{"compound": "Cmcm Sr3Sn2O7(100) on Fm-3m CaF2(110)", "method": "ML-r2SCAN+rVV10 with HSE06 band edges", "valence offset (film less substrate) [eV]": 3.20}